According to ML-r2SCAN with HSE06 band edges, LuB2/Si(110) (remark: this method failed a lab check) has an electron barrier of 0.49 eV.

According to ML-r2SCAN, a neutral Cu-site vacancy in Ho3Ga2Cu3 (space group P-62c) (in the copper-rich limit) has a formation energy of 0.76 eV.

According to an ML model of the study of adsorption in HSE06+D4 (starting from r2SCAN's structures), the (001) facet of PdBi2 (space group P4/mmm) has an adsorption energy of S by HSE06+D4 of 0.01 eV.

At the ML-r2SCAN+U and HSE06 level, PuSn2RuO6 (space group P63cm) shows a static dielectric constant of 18.9.